According to ML-r²SCAN+rVV10 with HSE06 band edges, a Li$_{Cd}$ center in BaCd$_2$Ge$_4$S$_8$ (#121) (optimal growth conditions for forming the defect) (remark: further charges may be stable) has a formation energy with Fermi level in mid gap of 0.0 eV.
At the ML-r²SCAN on a learned potential's paths level, interstitial Cu (Cu$_{i}$) diffusion in Cu$_7$Zn (#225) (path: the easiest) shows a migration barrier of 0.1 eV.
According to ML-r²SCAN with HSE06 band edges, a ScPd$_3$ contact on CdZnTe$_2$(110) (remark: this method failed a lab check) has an electron barrier of 0.5 eV.
According to ML-DD-RSH-CAM, a H$_{i}$ center in In$_2$O$_5$P (#2) (remark: further charges may be stable) has a transition level above valence band (0/-1) of 4.1 eV.
At the ML-r²SCAN+rVV10 level, glassy Al$_{0.68}$La$_{0.21}$Ba$_{0.11}$O$_{1.45}$ (remark: a learned potential made the glass) shows a formation energy of -3.4 eV/atom.
According to ML-r²SCAN+D3, amorphous Sb15Ge2Te67Se16 (remark: a learned potential made the glass) has a formation energy of 0.0 eV/atom.
According to ML-r2SCAN, Hf$_2$In (#194) has a bulk modulus of 111 GPa.
At the ML-r²SCAN+rVV10 level, glassy Ge$_{0.63}$Nb$_{0.28}$Si$_{0.09}$O$_{2.14}$ (remark: a learned potential made the glass) shows a formation energy of -2.2 eV/atom.
According to ML-r²SCAN+rVV10 with HSE06 band edges, single-layer tin monoxide contacted by tin(101) (remark: this method failed a lab check) has an electron barrier of 1.8 eV.
According to ML-r2SCAN, F$_5$RbS$_3$Y (#14) has a mean electron mass of 6 m_e.
According to ML-r2SCAN, LaRe (#194) has an energy of formation of 0.1 eV/atom.
At the ML-DD-RSH-CAM level, C on N's site in BaBON (Pca21) (remark: further charges may be stable) shows a transition level above valence band (0/-1) of 2.8 eV.
At the ML-r²SCAN+rVV10 level, praseodymium bromide (10$\bar{1}$0) deposited on thallium iodide (001) (remark: this method failed a lab check) shows a work of separation of 0.3 J/m².
According to ML-r²SCAN on a learned potential's paths, La vacancy hopping in GaGe$_4$Ir$_3$La$_2$ (#115) (path: the easiest) has a migration barrier of 3.1 eV.
At the ML-r²SCAN+rVV10 level, ordered ScTe$_{0.8}$Se$_{0.2}$ (#139) shows an energy of formation of -1.4 eV/atom.
According to ML-r2SCAN, CrLiSe$_2$ (#160) (evaluated at temperature T = 300 K) has an isotopically pure lattice thermal conductivity of 6 W/(m K).
At the ML-HSE06 level, Nb$_7$O$_{19}$Y (#1) shows an energy of formation of -2.8 eV/atom.
At the ML-r²SCAN+rVV10 level, single-layer bismuth oxyiodide contacted by tin(101) shows a unrelaxed work of separation of 0.3 J/m².
At the ML-r²SCAN+rVV10 with HSE06 band edges level, monolayer HfS2 on Sn(101) (remark: this method failed a lab check) shows an electron barrier of 0.3 eV.
At the ML-HSE06 level, RbSmTe$_3$Zn (#63) (remark: 4f levels left out) shows an estimated band gap of 2.0 eV.
At the ML-r2SCAN level, a neutral Vac$_{N}$ center in Li$_{13}$N$_{12}$YZr$_5$ (#157) (N-rich conditions) shows a defect formation energy of 4.3 eV.
At the ML-r2SCAN level, an YPb$_3$ contact on zinc oxide (0001) shows an interface energy of -2.2 J/m².
According to ML-r²SCAN+rVV10, the (0001) surface of LiSb2S4 (R-3m) has a work function of 5.8 eV.
At the ML-r²SCAN with hybrid band edges level, the 4H-SiC–Lu$_{0.6}$Ga$_{0.4}$O$_{1.09}$N$_{0.27}$ interface (remark: a learned potential made the glass; this method failed a lab check) shows an electron barrier of -0.4 eV.